Machine-learning estimates for possibly hypothetical materials (not calculations):

ML-HSE06 run on EuSc3Mo4Br4O16 (100) surface in P21, from the bulk band edges finished: ionization energy = 8.01 eV
ML-r2SCAN run on LiErO2 in I41/amd, (101) surface, from the bulk band edges (remark: 4f levels left out) finished: ionization energy = 5.71 eV
ML-r2SCAN+rVV10 run on Al2AmCl8 (10-1) surface in P2/c, from the bulk band edges finished: ionization energy = 4.82 eV
ML-HSE06 run on PbISF in P4/nmm, (113) surface, from the bulk band edges finished: ionization energy = 6.08 eV
ML-r2SCAN+U run on Mn8Sb16O33 in P1, (10-2) surface, from the bulk band edges finished: ionization energy = 4.74 eV
ML-r2SCAN+rVV10 run on Ag2SiTeS2 (110) surface in F-43m, from the bulk band edges finished: ionization energy = 5.57 eV
ML-HSE06 run on LiTlCd2Se4 in I-42m, (101) surface, from the bulk band edges finished: ionization energy = 6.28 eV
ML-HSE06 run on Cs3BiBr6 in Cc, (20-1) surface, from the bulk band edges finished: ionization energy = 6.47 eV